Rough figures, taken from calculations and perturbed at random

C-type Y2O3, nearest-neighbor pair of zirconium at an yttrium site and zirconium replacing an yttrium atom
functional: approximate HSE06
pair binding energy for a Fermi level at the host's own trapped hole's level: -0.54 eV